Properties predicted by machine learning for materials that may not exist:

Compound; Symmetry; Case; Theory; Remark; Result
monoclinic BiAgThBaTe7; P2_1/c, monoclinic; -; ML-r2SCAN+rVV10; -; hole mass 0.67 m_e
rhombohedral RbNa6F12; R-3, rhombohedral; -; ML-r2SCAN; -; formation energy -2.32 eV/atom
amorphous Co0.52Ta0.2Fe0.18Zr0.1; -; -; ML-r2SCAN; a learned potential made the glass; density 10.62 g/cm³
monoclinic C7H5ClBr2O; P2_1/c, monoclinic; -; ML-r2SCAN+rVV10; -; hole mass 6.0 m_e
orthorhombic Pd2Ca2GeP(1 0 0) surface; Cmc2_1, orthorhombic; -; ML-RPBE; -; adsorption energy of H by RPBE -0.06 eV
rhombohedral Ta3TiCu3O11; R-3c, rhombohedral; -; ML-HSE06; -; estimated band gap 2.49 eV
Sr3Cu4Si4; Immm; (114) surface; ML-r2SCAN; -; work function 3.35 eV
rhombohedral Am6YO12; R-3, rhombohedral; -; ML-r2SCAN; -; bulk modulus 153 GPa
Lu/a-ZrO2; -; -; ML-r2SCAN; a learned potential made the glass; unrelaxed work of separation 5.23 J/m²
cubic Ga3La4Ca2N3(1 0 0) surface; Fd-3m, cubic; -; ML-RPBE; -; adsorption energy of O by RPBE -2.32 eV
amorphous Ta0.48Ti0.36Nb0.16Ox; -; -; ML-r2SCAN+rVV10; a learned potential made the glass; density 5.94 g/cm³
hexagonal Ac3Cu2RhSr3(10-10) surface; P-62m, hexagonal; -; ML-r2SCAN; -; work function 2.48 eV
tetragonal I2GeH; I4/mcm, tetragonal; -; ML-r2SCAN; -; bulk modulus 13.0 GPa
TlIn3F10; Pmma; -; ML-r2SCAN; -; shear modulus 28.5 GPa
orthorhombic Pr2NBr2F; Ibam, orthorhombic; -; ML-HSE06; -; electronic permittivity 4.29
orthorhombic BiSr3O3Cl3(0 1 3) surface; Pnma, orthorhombic; -; ML-r2SCAN; -; surface energy 0.43 J/m2